amorphous Si51Hf39Ta10 oxide
functional: ML-r2SCAN with HSE06's shift
remark: a learned potential made the glass; this method failed a lab check
predicted Tauc gap: 5.5 eV

amorphous La0.54Nb0.36Zr0.06Ti0.04O1.91
functional: ML-r2SCAN with HSE06's shift
remark: a learned potential made the glass; this method failed a lab check
predicted Tauc gap: 4.7 eV

amorphous strontium silicon oxynitride (Si/(Sr+Si) = 0.05, N/(N+O) = 0.5)
functional: ML-r2SCAN with HSE06's shift
remark: a learned potential made the glass; this method failed a lab check
predicted Tauc gap: 2.3 eV

amorphous Ga0.4Si0.35Zn0.25O1.55
functional: ML-r2SCAN with HSE06's shift
remark: a learned potential made the glass; this method failed a lab check
predicted Tauc gap: 3.9 eV

amorphous Ti0.47Zr0.46Hf0.07O2
functional: ML-r2SCAN with HSE06's shift
remark: a learned potential made the glass; this method failed a lab check
predicted Tauc gap: 4.2 eV

amorphous Te0.39S0.33Si0.23Ti0.05
functional: ML-r2SCAN with HSE06's shift
remark: a learned potential made the glass; this method failed a lab check
predicted Tauc gap: 1.0 eV

amorphous Hf0.62Si0.38O2
functional: ML-r2SCAN with HSE06's shift
remark: a learned potential made the glass; this method failed a lab check
predicted Tauc gap: 5.8 eV

amorphous Ge0.48Te0.27Se0.25
functional: ML-r2SCAN with HSE06's shift
remark: a learned potential made the glass; this method failed a lab check
predicted Tauc gap: 0.5 eV

amorphous Ge19Te50Se31
functional: ML-r2SCAN with HSE06's shift
remark: a learned potential made the glass; this method failed a lab check
predicted Tauc gap: 0.9 eV

amorphous hafnium titanium barium yttrium oxynitride (Ti/(Hf+Ti+Ba+Y) = 0.39, Ba/(Hf+Ti+Ba+Y) = 0.18, Y/(Hf+Ti+Ba+Y) = 0.04, N/(N+O) = 0.46)
functional: ML-r2SCAN with HSE06's shift
remark: a learned potential made the glass; this method failed a lab check
predicted Tauc gap: 3.2 eV

amorphous Ge0.65Ta0.35O2.17
functional: ML-r2SCAN with HSE06's shift
remark: a learned potential made the glass; this method failed a lab check
predicted Tauc gap: 5.0 eV

amorphous Si0.5B0.26Ge0.24O1.87
functional: ML-r2SCAN with HSE06's shift
remark: a learned potential made the glass; this method failed a lab check
predicted Tauc gap: 6.2 eV

amorphous Si0.59Mg0.26Sr0.15O1.59
functional: ML-r2SCAN with HSE06's shift
remark: a learned potential made the glass; this method failed a lab check
predicted Tauc gap: 6.2 eV

amorphous Te0.94La0.06
functional: ML-r2SCAN with HSE06's shift
remark: a learned potential made the glass; this method failed a lab check
predicted Tauc gap: 0.6 eV

amorphous Sb6Ti3Te81Se10
functional: ML-r2SCAN with HSE06's shift
remark: a learned potential made the glass; this method failed a lab check
predicted Tauc gap: 0.5 eV

amorphous Hf61Ta26Ti13 oxide
functional: ML-r2SCAN with HSE06's shift
remark: a learned potential made the glass; this method failed a lab check
predicted Tauc gap: 4.5 eV

amorphous La0.65Y0.33Zr0.02O1.51
functional: ML-r2SCAN with HSE06's shift
remark: a learned potential made the glass; this method failed a lab check
predicted Tauc gap: 5.0 eV

amorphous Te0.44Ge0.28Sb0.15Bi0.13
functional: ML-r2SCAN with HSE06's shift
remark: a learned potential made the glass; this method failed a lab check
predicted Tauc gap: 0.5 eV

amorphous Cu48Si27Al25 oxide
functional: ML-r2SCAN with HSE06's shift
remark: a learned potential made the glass; this method failed a lab check
predicted Tauc gap: 4.1 eV

amorphous Al0.76Pb0.24O1.38
functional: ML-r2SCAN with HSE06's shift
remark: a learned potential made the glass; this method failed a lab check
predicted Tauc gap: 3.9 eV

amorphous Ca0.8Nb0.2O1.3
functional: ML-r2SCAN with HSE06's shift
remark: a learned potential made the glass; this method failed a lab check
predicted Tauc gap: 4.6 eV

amorphous Si0.4Al0.29La0.16B0.15O1.7
functional: ML-r2SCAN with HSE06's shift
remark: a learned potential made the glass; this method failed a lab check
predicted Tauc gap: 6.6 eV

amorphous Se0.85Te0.15
functional: ML-r2SCAN with HSE06's shift
remark: a learned potential made the glass; this method failed a lab check
predicted Tauc gap: 1.2 eV

amorphous Ge0.9Mg0.1O1.9
functional: ML-r2SCAN with HSE06's shift
remark: a learned potential made the glass; this method failed a lab check
predicted Tauc gap: 4.5 eV